A fitted model's guesses for real and hypothetical materials (not calculations).

tetragonal TiAl(001)/cubic ScN(100) interface | ML-r²SCAN+rVV10 (remark: this method failed a lab check) | interfacial work of separation: 2.64 J m-2
hexagonal TiB₂(0001)/cubic BeSe(110) interface | ML-r²SCAN+rVV10 (remark: this method failed a lab check) | interfacial work of separation: 2.33 J m-2
cubic NiMnSb(111)/rhombohedral Sb(0001) interface | ML-r²SCAN+rVV10 (remark: this method failed a lab check) | interfacial work of separation: 1.76 J m-2
I4/mcm Pt3Ge(211) on I-42d AgAlTe2(110), fit 3 | ML-r²SCAN+rVV10 (remark: this method failed a lab check) | interfacial work of separation: 1.65 J m-2
tetragonal TaMoN(001)/trigonal Se(10-10) interface, lattice match 2 | ML-r²SCAN+rVV10 (remark: this method failed a lab check) | interfacial work of separation: 1.42 J m-2
P-6m2 MoP(0001) on Im-3m Mo(100) | ML-r²SCAN+rVV10 (remark: this method failed a lab check) | interfacial work of separation: 5.78 J m-2
δ-Ni₂Si(100)/trigonal SrZn₂P₂(0001) interface | ML-r²SCAN+rVV10 (remark: this method failed a lab check) | interfacial work of separation: 2.25 J m-2
P4mm BaTiO3(100) on Ibam SiS2(010) | ML-r²SCAN+rVV10 (remark: this method failed a lab check) | interfacial work of separation: 0.40 J m-2
R-3c AlF3(01-12) on P4/mmm CuAu(001), fit 3 | ML-r²SCAN+rVV10 (remark: this method failed a lab check) | interfacial work of separation: 0.65 J m-2
Fm-3m Fe3Al(110) on C2/c Cu6Sn5(110) | ML-r²SCAN+rVV10 (remark: this method failed a lab check) | interfacial work of separation: 2.74 J m-2
hexagonal Zr(0001)/MoSi2-type TaNi₂(112) interface | ML-r²SCAN+rVV10 (remark: this method failed a lab check) | interfacial work of separation: 4.66 J m-2
Fm-3m CdF2(110) on Fm-3m ZrO2(111) | ML-r²SCAN+rVV10 (remark: this method failed a lab check) | interfacial work of separation: 1.31 J m-2
TiSi₂(111) (Fddd)/wurtz-stannite Cu₂HgSiSe₄(010) interface | ML-r²SCAN+rVV10 (remark: this method failed a lab check) | interfacial work of separation: 0.72 J m-2
C49 ZrSi₂(010)/orthorhombic Ba₂PdF₆(100) interface | ML-r²SCAN+rVV10 (remark: this method failed a lab check) | interfacial work of separation: 1.98 J m-2
P4/mmm TiAl(101) on F-43m BN(100) | ML-r²SCAN+rVV10 (remark: this method failed a lab check) | interfacial work of separation: 4.17 J m-2
P42/mbc PdSe(001) on R-3m Ba3P2O8(0001) | ML-r²SCAN+rVV10 (remark: this method failed a lab check) | interfacial work of separation: 0.54 J m-2